Neural-network predictions for known or invented materials

Ba3Cd on amorphous ZrO2 with 2 O/nm² between them | ML-r2SCAN (remark: a learned potential made the glass) | unrelaxed interfacial separation energy per unit area 3.09 J m-2
amorphous Zr52Te34Sc14 oxide | ML-r²SCAN+rVV10 (remark: a learned potential made the glass) | Young's modulus (Y) 86 GPa
Te₀.₅₂S₀.₃₃Ge₀.₀₉P₀.₀₆ glass | ML-r²SCAN with HSE06's shift (remark: a learned potential made the glass; this method failed a lab check) | estimated band gap energy by the Tauc method 0.80 eV
a-HfSiO₄ with a Zr₃Ni overlayer, with 4.5 interfacial O atoms per nm² | ML-r2SCAN (remark: a learned potential made the glass) | unrelaxed interfacial separation energy per unit area 2.43 J m-2
Bi₄S₃ (10-17) (space group R-3m) | ML-r²SCAN+rVV10 | electron work function 4.21 eV
Mg₆CrS₈ (space group Fm-3m) | ML-r2SCAN | formation enthalpy -1.43 eV atom⁻¹
La₄Cu₆MgS₁₀ (10-1) (space group P-1), from the bulk band edges | ML-HSE06 | E_vac − E_VBM 5.20 eV
amorphous Si53Al40Mo7 oxide | ML-r²SCAN with HSE06's shift (remark: a learned potential made the glass; this method failed a lab check) | estimated band gap energy by the Tauc method 4.59 eV